Estimates, from a fitted model

For each compound: ML-estimated average atomic volume [Å³]; ML-estimated enthalpy of formation ΔH_f [eV/atom]; ML-estimated room-temperature thermal conductivity [W/(m K)]; ML-estimated bulk modulus [gigapascals]
Cu2P3H3O10 10.96, -1.8, 2.73, 35
Tl4Sn5Bi8Se24 28.1, -0.38, 0.54, 35
cobalt lanthanum telluride Co₃La₂Te₂ 22.2, -0.79, 1.77, 64
HoMn4P12 14.30, -0.52, 6.4, 140
CsY₃GeSe₇ 27.0, -1.7, 0.68, 41
NaSr₂C₂O₆Cl 14.58, -2.4, 1.42, 53
cesium calcium bromide Cs₄CaBr₆ 41.3, -2.2, 0.52, 14
intermetallic YbZn₂Bi₂ 27.3, -0.41, 1.92, 46
Ca₀.₉₇Sr₀.₀₃FeSi₂O₆ 11.28, -3.0, 3.91, 120
lanthanum magnesium germanide LaMgGe₂ 22.8, -0.66, 9.9, 69
Ge₄As₂H₁₀Cl₈O₃ 18.41, -0.77, 1.00, 10
Nb₆Cs₂GeF₁₈ 15.26, -3.0, 1.59, 50
chromium calcium lead oxide CrCa₃Pb₂O₈ (P2₁/c) 15.78, -2.3, 1.55, 55
AgCo(MoO₄)₂ 12.93, -1.6, 1.42, 90
K2GeSi3H2S10 23.1, -0.8, 1.15, 18
CaTe2S2(OF)6 (R-3) 15.68, -2.0, 1.12, 22
GaAgO₂F₄ 12.86, -1.5, 2.66, 34
cesium lutetium rubidium selenide CsLu₂Rb₃Se₅ 34.1, -1.7, 0.81, 25
yttrium copper germanide Y₉Cu₁₀Ge₁₀ 18.66, -0.68, 12.0, 90
AgInSiTe₄ 31.2, -0.26, 0.89, 29
RbSr₀.₁₂Zn₁.₈₈CdB₂O₆F 13.38, -2.3, 2.09, 68
cesium aluminum fluoride CsAl₆F₅ 16.11, -2.2, 4.41, 60
manganese lead tungsten oxide MnPb₂WO₆ 13.52, -1.8, 1.50, 110
beryllium molybdenum oxide BeMoO₄ 13.70, -2.3, 4.80, 45